According to ML-r2SCAN with HSE06's shift, amorphous 66.7HfO2-30B2O3-3.3Al2O3 (mol%) (remark: a learned potential made the glass; this method failed a lab check) has an estimated optical band gap (Tauc) of 5.91 eV.

At the ML-r2SCAN+U and HSE06 level, tetragonal Cd2LuGa3O8 (P4/mmm) shows a high-frequency dielectric constant of 3.88.

According to ML-HSE06, rhombohedral SrB2TeO6 (R-3) has an estimated bandgap energy of 4.12 eV.

At the ML-r2SCAN level, trigonal Ca2Ta6Si7 (P-3m1) shows a formation energy of -0.48 eV/atom.

At the ML-r2SCAN with hybrid band edges level, Ga2AsSb with a Ge0.8Si0.2O1.22N0.52 overlayer (remark: a learned potential made the glass; this method failed a lab check) shows a conduction-band offset ΔEc (insulator relative to the semiconductor) of 1.41 eV.

At the ML-r2SCAN level, orthorhombic ZnO2 (Pbca) shows a formation energy of -0.86 eV/atom.

According to ML-r2SCAN, a-SiO2/(Pb,Nd)Ox/a-HfO2 (Pb:Nd = 75:25 in the interlayer) (remark: a learned potential made the glass; this method failed a lab check; the HfO2 is largely crystalline) has a change in threshold voltage of -0.831 V.

At the ML-r2SCAN with HSE06 band edges level, an Al-for-Si substitution in orthorhombic Cu2SiSeS2 (Imm2) (growth conditions giving the lowest defect formation energy) (remark: further charges may be stable) shows an E_form (EF at midgap) of 0.31 eV.

At the ML-r2SCAN with HSE06 band edges level, a Lu-for-Al substitution in rhombohedral GaAlAs2 (R3m) (growth conditions giving the lowest defect formation energy) (remark: further charges may be stable) shows an E_form (EF at midgap) of 1.92 eV.

According to ML-r2SCAN+rVV10 with HSE06 band edges, I4/mmm Sr2TiO4(001) on Fd-3m Ge(110), fit 2 has a VBO (film relative to the substrate) of -3.35 eV.

According to ML-HSE06, a (1 0 2) slab of tetragonal CdZn3Te4 (I-42m) (from the bulk band edges) has an ionization potential (IP) of 5.65 eV.

At the ML model of the study of adsorption in HSE06 (starting from r2SCAN+rVV10's structures) level, the (11-1) surface of Cd2Ga2Te5 (P2) shows a HSE06 ΔE_ads(O) of 1.68 eV.

At the ML-r2SCAN level, orthorhombic ErOsV3 (Pnma) (remark: 4f levels left out) shows an estimated bandgap energy of 0.00 eV.

According to ML-r2SCAN, tetragonal Y9Mg14Sn2Ir2 (P4/mmm) has a bulk elastic modulus of 54 GPa.

At the ML-HSE06+SOC level, the In0.875Ga0.125As–GaAs0.0625Sb0.9375 heterointerface on InP(001) (remark: this method failed a lab check) shows a CBO (second layer relative to the first layer) of 0.98 eV.

At the ML-r2SCAN+rVV10 level, XeF2 (101)/ZnSe (110), fit 2 (remark: this method failed a lab check) shows a work of separation per unit area of 0.75 J m⁻².

At the ML-r2SCAN+rVV10 with HSE06 band edges level, Ir (111) deposited on KMgF3 (110) shows a Schottky barrier to the conduction band of 4.09 eV.

According to ML-HSE06, an O-for-P substitution in cubic Si3P4 (P-43m) (remark: further charges may be stable) has a (+/0) charge transition level above the VBM of 0.62 eV.

At the ML-HSE06 level, LaPaN2Se (I4mm) shows a high-frequency dielectric constant of 8.1.

At the ML-r2SCAN with hybrid band edges level, amorphous Tm0.9Zn0.1O1.45 on 4H-SiC (remark: a learned potential made the glass; this method failed a lab check; 4f levels left out) shows a conduction-band offset ΔEc (insulator relative to the semiconductor) of -0.17 eV.

According to ML-r2SCAN, Mn2PtSe4 (Fd-3m) has a bulk elastic modulus of 74 GPa.

According to ML-DD-RSH-CAM, a P-on-Zn antisite in tetragonal ZnSnP2 (I-42d) (remark: further charges may be stable) has a (+/0) charge transition level above the VBM of 1.16 eV.

At the ML-r2SCAN level, KNb(PO4)2 (C2/m) shows a hole effective mass mp* of 4.7 m₀.

According to ML-r2SCAN+rVV10, triclinic Se16H10N10Zn2 (P-1) has a formation energy of -0.06 eV/atom.